# Neural-network predictions for known or invented materials

Within ML-r²SCAN, cubic Sn7Bi2Pt7Se3O7 (space group #198) is found to have an enthalpy of formation of -0.89 eV atom⁻¹.
Within ML-r²SCAN, tetragonal FeRu4Ir4 (space group #139) is found to have a bare plasma frequency ωpl of 4.60 eV.
Within ML-r²SCAN+rVV10, a (010)-oriented surface of orthorhombic SmSiBi (space group #63) is found to have a work function Φ of 4.34 eV.
amorphous In55B45 oxynitride with 75% N was studied in ML-r²SCAN+rVV10 (remark: a learned potential made the glass), where its density (d) equals 5.33 g cm⁻³.
amorphous Se19Te9Si6S66 was studied in ML-r²SCAN+rVV10 (remark: a learned potential made the glass), where its density (d) equals 2.83 g cm⁻³.
Within ML-HSE, Si27.1La7.7Sc1.8O53.2N10.1 glass (remark: a learned potential made the glass) is found to have a predicted band gap including tail states of 4.77 eV.
the AgNbO3–Sr0.5Pb0.5Zr0.5Hf0.5O3 heterointerface (substrate: KTa0.75Sb0.25O3(001)) was studied in an ML model of a dielectric-dependent hybrid+SOC (remark: this method failed a lab check), where its VBO (AgNbO3 relative to Sr0.5Pb0.5Zr0.5Hf0.5O3) equals -0.13 eV.
orthorhombic SrGa3B (space group #65) was studied in ML-r²SCAN, where its predicted band gap Eg equals 0.00 eV.
Within ML-r²SCAN+rVV10, orthorhombic YZr2As3 (space group #71) is found to have a predicted band gap Eg of 0.00 eV.
Within ML-HSE, a Ba-site vacancy (VBa) in hexagonal BaCuAs (space group #194) (remark: further charges may be stable) is found to have a (0/-) thermodynamic transition level above the valence band edge of 0.00 eV.
Within ML-r²SCAN, Ti2Ni2SnSb (space group R3m) is found to have a bare plasma frequency ωpl of 2.20 eV.
the Al0.1875Ga0.8125As–GaP heterointerface (substrate: GaP(001)) was studied in ML-HSE06+SOC (remark: this method failed a lab check), where its VBO (Al0.1875Ga0.8125As relative to GaP) equals 0.61 eV.
Within ML-r²SCAN, Sc2MnFeNO5 (space group Pmc21) is found to have a bulk modulus B of 175 GPa.
tetragonal Ca4In3Te3As2Au8 (space group #115) was studied in ML-r²SCAN, where its bare plasma frequency ωpl equals 3.36 eV.
Within ML-r²SCAN+rVV10 with HSE06 band edges, R-3m NaTmS2(10-11) on P-4m2 Si3Ge(110) [diamond structure (100)] (remark: 4f levels left out) is found to have a VBO (NaTmS2 relative to Si3Ge) of -2.09 eV.
Within ML-r²SCAN and r²SCAN+rVV10, Ra4OBr6 (space group P63mc) is found to have an optical permittivity ε_opt of 3.23.
Mg2PbSiP4 (space group I-4) was studied in ML-r²SCAN (remark: without LO-TO splitting), where its highest-frequency Γ mode without LO–TO splitting equals 452 cm-1.
Ca3Ni7B2 (space group R-3m) was studied in ML-r²SCAN, where its room-temperature resistivity equals 22.2 uOhm cm.
A (110)-oriented surface of orthorhombic ScPSe4 (space group #74) was studied in ML-r²SCAN, where its ionization energy equals 5.97 eV.
The (101) surface of Eu3Hf3Sb4 (space group C2/m) was studied in ML-r²SCAN, where its surface energy σ equals 0.84 J m-2.
Within ML-r²SCAN with HSE06 band edges, V3Rh on CdS(10-10) (remark: this method failed a lab check) is found to have an n-type Schottky barrier of 0.09 eV.
Within ML-r²SCAN+rVV10, SrLaCuTe3 (space group P21/m) is found to have a predicted band gap Eg of 0.73 eV.
A single I ↔ Hg site swap in trigonal HgGaIO6 (space group #163) (charge: 0) was studied in ML-r²SCAN, where its total energy change on exchanging the positions of two nearby atoms equals 3.99 eV.
HfV on amorphous Al2O3 with 2 O/nm² between them was studied in ML-r²SCAN (remark: a learned potential made the glass), where its W_sep (unrelaxed) equals 3.39 J m-2.